{"compound": "SbNOF6", "space_group": "P1", "method": "ML-HSE06", "estimated bandgap [eV]": 4.97}
{"compound": "strontium thioindate", "space_group": "Cccm", "system": "antisite indium on the strontium sublattice (In_{Sr})", "method": "ML-DD-RSH-CAM", "remark": "further charges may be stable", "trap level Et − Ev (1+/0) [eV]": 1.85}
{"compound": "Ba8Mn4O13", "space_group": "C2", "system": "(20-1) surface", "method": "an ML model of the study of adsorption in HSE06 (starting from r²SCAN's structures)", "H2O adsorption energy (HSE06) [eV]": -0.88}
{"compound": "amorphous Si40Ta37Al23 oxide", "method": "ML-r2SCAN", "remark": "a learned potential made the glass", "formation energy E_f [eV/atom]": -2.96}